Crystal; Space group; System; Method; Remark; Result
Rb5ReO6 (rubidium rhenium oxide); R3m, no. 160; -; ML-r2SCAN + SOC; -; valence spin splitting 0.11 meV
Nb3CuO6 (niobium copper oxide); P-1, no. 2; -; ML-DFT-r2SCAN; -; vibrational free energy (200 K) 54.8 meV/atom
Cd4Te3Se; P-43m, no. 215; -; ML-r2SCAN+rVV10; -; vibrational free energy (200 K) -22.3 meV/atom
Ni-Pt-Ga compound NiPt6Ga; P4/mmm, no. 123; -; ML-DFT-r2SCAN; -; universal anisotropy index 0.31
Al2Cu3Ga4Sn; P-4m2; -; ML-DFT-r2SCAN; -; interband ε2 (1.25 eV) 32.3
fergusonite DyNbO4; -; -; ML-DFT-r2SCAN; 4f levels left out; estimated gap slope with log volume 0.58 eV
Sc6PdGe5; Cmmm; -; ML-DFT-r2SCAN; -; reflectance (633 nm) 53.2 %
Sc3RhO6 (scandium rhodium oxide); P4_3, no. 78; -; ML-DFT-r2SCAN; -; elastic constant (C13) 148 GPa
Sc2Si2O7; Fd-3m, no. 227; europium dopant on a scandium site, at the chemical potential limit most favorable to the defect; ML-r2SCAN with HSE06 band edges; further charges may be stable; formation energy with Fermi level at valence band top (charge -1) 4.49 eV
BaPdRhO6; P312; -; ML-DFT-r2SCAN; -; estimated gap slope with log volume 0.20 eV
Li-Tb-Bi compound Li3TbBi2; P-3m1, no. 164; -; ML-DFT-r2SCAN; -; resistivity times mean free path along worst axis 512 ×10⁻¹⁶ Ω m²
CsBe2P3O10; C2/c, no. 15; -; ML-DFT-r2SCAN; -; vibrational free energy (298 K) 79 meV/atom